These calculated values have been blurred a little, so none is exact

When C on Al's site next to N on O's site in alpha-Al2O3 in R-3c is calculated with approximate HSE06, the transition level ε(2-/3-) measured from the VBM is 7.65 eV.

We ran approximate HSE06 on the Te_As–Vac_Ga center in cubic gallium(III) arsenide and found that its transition level ε(-/2-) measured from the VBM is 0.4 eV.

We ran approximate HSE06 on the Y_Hf–Y_Hf center in hafnium zirconate in Pc (ordered alloy) and found that its transition level ε(0/2-) measured from the VBM is 0.88 eV.

We ran approximate HSE06 on Sc on Hf's site next to a vacancy of O in monoclinic HfO2 in P21/c and found that its transition level ε(+/0) measured from the VBM is 3.89 eV.

We ran approximate HSE06 on the Ga_Zr–Vac_O center in baddeleyite (zirconium oxide) and found that its transition level ε(2-/3-) measured from the VBM is 5.6 eV.

When the N_O–Zn_i center in wurtzite zinc(II) oxide is calculated with approximate HSE06, the transition level ε(2+/+) measured from the VBM is -0.36 eV.

When a vacancy of Si next to interstitial O in zinc-blende SiGe in F-43m (an ordered alloy) is calculated with approximate HSE06 (remark: v_Si–O_i(0) can rearrange into a lower defect; v_Si–O_i(-1) can rearrange into a lower defect), the transition level ε(0/-) measured from the VBM is 0.53 eV.

We ran approximate HSE06 on the Ti_Hf defect in zircon-type hafnium orthosilicate and found that its transition level ε(+/0) measured from the VBM is 0.29 eV.

When the P_C–S_C center in 4H-carborundum is calculated with approximate HSE06 (remark: at or just beyond a band edge in HSE06), the transition level ε(0/-) measured from the VBM is 3.71 eV.

When the Si_Ga–Vac_Zn center in indium gallium zinc oxide in P2/m (ordered alloy) is calculated with approximate HSE06 (remark: the host may rearrange around Si_Ga–v_Zn(+2); a lower state of Si_Ga–v_Zn(+2) may be missing), the transition level ε(2+/-) measured from the VBM is 1.02 eV.

When the N_O–Zn_Sn center in rutile stannic oxide is calculated with approximate HSE06 (remark: N_O–Zn_Sn(+5) may not be converged), the transition level ε(5+/3+) measured from the VBM is 0.44 eV.

When the N_O defect in β-gallia is calculated with approximate HSE06, the transition level ε(+/0) measured from the VBM is 1.48 eV.